Crystal & Functional & Mass density [g/cm3] \\
\hline
amorphous As59Y41 oxynitride with 13% N & an ML model of a learned potential & 4.58 \\
a-Sr–Al–Ta–Si–O (22.8 at.% Sr, 9.5 at.% Al, 6.2 at.% Ta, 2.9 at.% Si and 58.5 at.% O) & an ML model of a learned potential & 4.64 \\